Approximate values from a learned model for real and hypothetical materials (not calculations)

At the ML-r2SCAN level, a Ga$_2$O$_3$(1 1 1) slab (Ia-3, no. 206) shows a valence band maximum below the vacuum level of 7.19 eV.
At the ML-r2SCAN+rVV10 level, a Zr$_2$Co$_2$SnTe(0001) slab (R3m, no. 160) shows a valence band maximum below the vacuum level of 4.18 eV.
According to ML-r2SCAN+rVV10, a C$_7$H$_{11}$N$_3$O(1 0 0) slab (P2$_1$/m, no. 11) has a valence band maximum below the vacuum level of 5.13 eV.
According to ML-r2SCAN, a Ba$_{12}$AlGa$_3$Sb$_{12}$(0 1 0) slab (Immm, no. 71) has a valence band maximum below the vacuum level of 3.09 eV.
According to ML-r2SCAN+rVV10, the (231) surface of MgCdGeTe4 (I-4) has a valence band maximum below the vacuum level of 5.38 eV.
According to ML-r2SCAN, a Ba$_3$Mg$_2$Ta$_2$Fe$_2$O$_{13}$(0 1 0) slab (Cm, no. 8) has a valence band maximum below the vacuum level of 5.04 eV.
According to ML-r2SCAN, an AuZn$_3$H$_6$(1 1 0) slab (P-1, no. 2) has a valence band maximum below the vacuum level of 5.65 eV.
According to ML-r2SCAN, the (100) surface of Na2ZrO3 (C2/c) has a valence band maximum below the vacuum level of 4.49 eV.
According to ML-r2SCAN+rVV10, a Cd$_4$TeS$_3$(01-18) slab (R-3m, no. 166) has a valence band maximum below the vacuum level of 5.02 eV.
According to ML-r2SCAN, a NaNi$_2$Lu$_2$AsS$_4$(3 1 -1) slab (C2/m, no. 12) has a valence band maximum below the vacuum level of 4.53 eV.
At the ML-r2SCAN+rVV10 level, a CsKGeS$_2$(0 1 0) slab (C2/m, no. 12) shows a valence band maximum below the vacuum level of 3.46 eV.
At the ML-r2SCAN level, a HfGe$_2$Se$_6$(0001) slab (P-3m1, no. 164) shows a valence band maximum below the vacuum level of 5.93 eV.